Estimated by a model fitted to DFT

## NbSe<sub>2</sub>(0001) [P6<sub>3</sub>/mmc]/Xe(110) [Fm-3m] stack
ML-predicted r2SCAN+rVV10 results
remark: this method failed a lab check: work of separation
work of separation: 0.16 J/m²

## ZnTe(110) [F-43m]/CsH(110) [Fm-3m] stack
ML-predicted r2SCAN+rVV10 results
work of separation: 1.01 J/m²

## CuSe<sub>2</sub>(001) [Pnnm]/BaMg<sub>2</sub>As<sub>2</sub>(0001) [P-3m1] stack
ML-predicted r2SCAN+rVV10 results
remark: this method failed a lab check: work of separation
work of separation: 0.9 J/m²

## P6/mmm AlB2(0001) on I41md NbP(101)
ML-predicted r2SCAN+rVV10 results
work of separation: 3.01 J/m²